{"formula": "LuCuAl", "sg": "P63/mmc", "case": "(0001) surface", "xc": "ML-r2SCAN meta-GGA", "tensile surface stress averaged over directions [N/m]": 0.48}
{"formula": "Rh3Ni2W", "sg": "Cmmm", "xc": "ML-r2SCAN meta-GGA", "Debye temperature [K]": 437}
{"formula": "CuNaCO3", "sg": "C2/c", "xc": "ML-HSE06 hybrid DFT", "predicted least direct gap [eV]": 3.63}
{"formula": "Ag4Cs2S3", "sg": "C2/m", "xc": "ML-r2SCAN meta-GGA", "distance to the next valence band [eV]": 0.189}
{"formula": "Cr2FeSi6", "sg": "C222", "xc": "ML-r2SCAN meta-GGA", "Young's modulus [GPa]": 394}
{"formula": "P63/mmc Co(0001) on R-3m NiCl2(0001)", "xc": "ML-r²SCAN+rVV10 with HSE06 band edges", "remark": "this method failed a lab check", "hole barrier [eV]": 3.04}
{"formula": "Sr3B2Ge4O14", "sg": "C2", "xc": "ML-r2SCAN meta-GGA", "Debye temperature [K]": 469}
{"formula": "GeSe2", "sg": "I-42d", "case": "carbon replacing selenium (C_Se)", "xc": "ML-DD-RSH-CAM", "remark": "further charges may be stable", "transition level below conduction band (0/-1) [eV]": 1.57}
{"formula": "AlKTe2", "sg": "I-42d", "xc": "ML-r²SCAN+rVV10", "predicted least direct gap with spin-orbit coupling [eV]": 2.54}
{"formula": "Cu2Pd2Ta", "sg": "C2/m", "xc": "ML-r2SCAN meta-GGA", "formation energy with spin-orbit coupling [eV/atom]": -0.25}
{"formula": "ThZr28Si7Ge7C16", "sg": "C2/m", "xc": "ML-r2SCAN meta-GGA", "daylight through a 10 nm film [%]": 26.9}
{"formula": "barium zirconate (100) on a molybdenum trioxide (100) substrate", "xc": "ML-r²SCAN+rVV10 with HSE06 band edges", "conduction offset (film less substrate) [eV]": 3.61}
{"formula": "Ga2Mo3O12", "sg": "R-3", "xc": "ML-r²SCAN shifted to the HSE06 gap", "efficiency of an ideal solar cell 0.5 μm thick by direct absorption [%]": 0.0}
{"formula": "GaBi6Te2", "sg": "I4mm", "xc": "ML-r2SCAN meta-GGA", "lowest plasmon [eV]": 13.9}
{"formula": "CdBa3GeN4", "sg": "Pnna", "xc": "ML-r2SCAN meta-GGA", "elastic constant (C66) [GPa]": 29.6}
{"formula": "CsCoBi", "sg": "F-43m", "xc": "ML-r2SCAN meta-GGA", "Debye temperature [K]": 127}